Learned estimates of DFT results for materials that may not exist (not calculations):

compound & space group & theory & remark & result \\
\hline
Y$_{2}$Zn$_{21}$Ag$_{2}$Pd & R-3m, No. 166 & ML-r2SCAN & - & E$_{f}$ -0.25 eV atom⁻¹ \\
AlSn on amorphous ZrO2 & - & ML-r2SCAN & a learned potential made the glass; this method failed a lab check & effective work function 3.73 eV \\
Ba(IO$_{3}$)$_{2}$ & Pa-3, No. 205 & ML-HSE06 & - & predicted E$_{gap}$ 5.21 eV \\
SrSi deposited on AlSb(110) & - & ML-r2SCAN with HSE06 band edges & this method failed a lab check & E$_{c}$ − E$_{F}$ at the interface 0.79 eV \\
Cu$_{5}$Ge$_{2}$ & P-42c, No. 112 & ML-r2SCAN & - & E$_{f}$ 0.06 eV atom⁻¹ \\
C$_{12}$H$_{12}$N$_{2}$O$_{5}$ & P-1, No. 2 & ML-r2SCAN+rVV10 & - & electron band mass 7.8 m_0 \\
RbNaZnS$_{2}$ (102) surface & C2/c, No. 15 & ML-r2SCAN+rVV10 & - & E$_{vac}$ − E$_{VBM}$ 4.19 eV \\
a-Hf$_{0.91}$Lu$_{0.09}$O$_{1.168}$N$_{0.525}$ & - & ML-r2SCAN with HSE06's shift & a learned potential made the glass; this method failed a lab check & predicted band gap energy by the Tauc method 3.62 eV \\